Within ML-r2SCAN with HSE06 band edges, HfPd3 on 3C-SiC(110) (remark: this method failed a lab check) is found to have a ΦBn of 0.6 eV.
a Sc3CoC4/boron arsenide (001) Schottky contact was studied in ML-r2SCAN with HSE06 band edges (remark: this method failed a lab check), where its ΦBn equals 1.0 eV.